Surrogate-model predictions

Within surrogate HSE06, the first-neighbour pair formed by the Cd_C substitutional defect and Be occupying one Si site in 4H-SiC is found to have a binding energy of the pair in charge state -3 of 0.08 eV.

Si on the O sublattice directly beside Hf on the Ga sublattice in β-Ga2O3 was studied in ML-predicted HSE06 (remark: shallow levels aren't counted), where its +1/-1 ionization level above the VBM equals 3.18 eV.

A nearest-neighbor pair of Hf in place of one Zn atom and a F_O substitution in InGaZnO4 [P2/m] (an ordered alloy) was studied in estimated HSE06, where its E_B (neutral) equals -0.69 eV.

Within ML-estimated HSE06, a Cu_i interstitial paired with interstitial N in monoclinic HfO2 (remark: shallow levels aren't counted) is found to have a E(+3/+2) − E_VBM of 1.9 eV.

A magnesium atom occupying a silicon site next to antimony substituting for silicon in beta-Si3N4 was studied in ML-estimated HSE06, where its E_B (neutral) equals 4.39 eV.

Within estimated HSE06, a nearest-neighbor pair of Zn replacing a Sn atom and a Ti_Sn substitution in alpha-SnO [P4/nmm] (remark: shallow levels aren't counted) is found to have a ε(0/-1) − E_V of 0.41 eV.

The V_O-K_i pair in fluorite CeO2 was studied in ML-predicted HSE06, where its binding energy for all-neutral constituents equals -0.4 eV.

Ta migration by the interstitial mechanism in Al2O3 [C2/m] (θ-phase, charge +1) was studied in ML-predicted HSE06, where its long-range migration barrier equals 0.87 eV.

Sc replacing a Mg atom beside K replacing a Mg atom in rock-salt MgO was studied in ML-HSE06 (remark: shallow levels aren't counted), where its +2/+1 thermodynamic level (from VBM) equals 0.19 eV.

Within estimated HSE06, the Na_Zr-Y_Hf pair in HfZrO4 [Pc] (an ordered alloy) (remark: shallow levels aren't counted) is found to have an energy of the -1/-2 transition below the conduction band bottom of 4.32 eV.

Within ML-HSE06, W occupying one B site paired with the F-on-N substitution at nearest-neighbour distance in hexagonal BN is found to have a neutral-state association energy of 3.38 eV.

Within ML-HSE06, Pt on Si's site next to interstitial Be in silicon is found to have a charge-conserving binding energy for Pt_Si(-1) + Be_i(0) → Pt_Si–Be_i(-1) of 1.17 eV.

An interstitial vanadium atom adjacent to C incorporated on the Si sublattice in low quartz (SiO2) was studied in ML-estimated HSE06 (remark: shallow levels aren't counted), where its (0/-1) level relative to the valence band maximum equals 6.18 eV.

One Ag atom in place of a host Ge atom with the Sn-on-Ge substitution as its nearest neighbour in diamond-cubic Ge [Fd-3m] was studied in ML-HSE06, where its pair binding energy for a Fermi level at the conduction band's bottom equals 0.01 eV.

The first-neighbour pair formed by Fe at an interstitial site and Ti substituting for Sc in bixbyite Sc2O3 was studied in estimated HSE06, where its energy lowering upon pairing, Ti_Sc(0) + Fe_i(0) → Ti_Sc–Fe_i(0) equals 0.46 eV.

Within ML-estimated HSE06, Fe on Ga's site next to Na on Ga's site in wurtzite GaN is found to have a fixed-charge binding energy for Fe_Ga(0) + Na_Ga(-2) → Fe_Ga–Na_Ga(-2) of 0.13 eV.